# Estimates from a network trained on simulations (not calculations)

MgW10Ag7 (Amm2); ML-HSE06; estimated band-gap energy: 0.00 eV